1. Ti3Pt on ZnO(0001): ML-r2SCAN with HSE06 band edges (remark: this method failed a lab check) Schottky barrier to the conduction band -0.62 eV